According to ML-r²SCAN, tetragonal Au2GeSmSn (P4/nmm) has a wavelength (dip in reflectance) of 622 nm.
At the ML-r²SCAN level, hexagonal C7P2Ta6Ti2W2 (P-6m2) shows a wavelength (dip in reflectance) of 469 nm.
At the ML-r²SCAN level, tetragonal Cr5Mo2Nb (I4/mmm) shows a wavelength (dip in reflectance) of 443 nm.
According to ML-r²SCAN, tetragonal Ge2ReRh3Si2Sr2 (P-4m2) has a wavelength (dip in reflectance) of 503 nm.
At the ML-r²SCAN level, orthorhombic Al6HfPt12Y3Zr2 (Pmma) shows a wavelength (dip in reflectance) of 442 nm.
At the ML-r²SCAN+rVV10 level, orthorhombic Hf6P7Se24 (Fmmm) shows a wavelength (dip in reflectance) of 514 nm.
According to ML-r²SCAN+rVV10, tetragonal Al4Fe4La5 (I4/mcm) has a wavelength (dip in reflectance) of 519 nm.
At the ML-r²SCAN+rVV10 level, tetragonal AsCa3Se2 (I4/mmm) shows a wavelength (dip in reflectance) of 576 nm.
According to ML-r²SCAN, tetragonal Ag3As4MgSr2 (P-4m2) has a wavelength (dip in reflectance) of 654 nm.
According to ML-r²SCAN, Fe3N4 (R-3m) has a wavelength (dip in reflectance) of 529 nm.
At the ML-r²SCAN level, orthorhombic In2Pd (Cmcm) shows a wavelength (dip in reflectance) of 582 nm.
According to ML-r²SCAN, orthorhombic GaIrY2 (Cmcm) has a wavelength (dip in reflectance) of 453 nm.
At the ML-r²SCAN level, orthorhombic Al2As2NiY (Cmcm) shows a wavelength (dip in reflectance) of 514 nm.
At the ML-r²SCAN level, tetragonal MoSnV2 (P42/mmc) shows a wavelength (dip in reflectance) of 498 nm.
According to ML-r²SCAN, hexagonal MoSb2Sc6 (P-62m) has a wavelength (dip in reflectance) of 470 nm.
At the ML-r²SCAN+rVV10 level, monoclinic MnSe6Zr2 (C2/m) shows a wavelength (dip in reflectance) of 470 nm.
At the ML-r²SCAN level, rhombohedral Ag2AlY (R-3m) shows a wavelength (dip in reflectance) of 437 nm.
According to ML-r²SCAN, cubic HfNi2Sc (Fm-3m) has a wavelength (dip in reflectance) of 566 nm.
According to ML-r²SCAN, TiZn2Ni2Ru3 (P4/mmm) has a wavelength (dip in reflectance) of 508 nm.
According to ML-r²SCAN, rhombohedral Ba2CaLa3N3Si4Zn (R-3m) has a wavelength (dip in reflectance) of 579 nm.
At the ML-r²SCAN level, tetragonal Co5PTi (P4/mmm) shows a wavelength (dip in reflectance) of 530 nm.
According to ML-r²SCAN, Ca2Pd4CuSi3 (P-4m2) has a wavelength (dip in reflectance) of 471 nm.
At the ML-r²SCAN level, cubic BrCRu3 (Pm-3m) shows a wavelength (dip in reflectance) of 486 nm.
At the ML-r²SCAN level, TaSiGa5 (P4/mmm) shows a wavelength (dip in reflectance) of 466 nm.
According to ML-r²SCAN+rVV10, cubic Al5Ga4Se2SiY4 (Pn-3) has a wavelength (dip in reflectance) of 512 nm.
According to ML-r²SCAN, monoclinic AsOTm (P21/m) has a wavelength (dip in reflectance) of 450 nm.
At the ML-r²SCAN level, monoclinic Ga4Sr2V3Zn2 (C2/m) shows a wavelength (dip in reflectance) of 555 nm.
According to ML-r²SCAN, cubic BiMgPd (F-43m) has a wavelength (dip in reflectance) of 619 nm.
At the ML-r²SCAN level, tetragonal AsBCaPd (P4/nmm) shows a wavelength (dip in reflectance) of 512 nm.
At the ML-r²SCAN level, tetragonal BaFPRu (P4/nmm) shows a wavelength (dip in reflectance) of 443 nm.
According to ML-r²SCAN, tetragonal NbPd3Ti4 (P4/mmm) has a wavelength (dip in reflectance) of 437 nm.
At the ML-r²SCAN level, hexagonal Hf2InSi (P63/mmc) shows a wavelength (dip in reflectance) of 519 nm.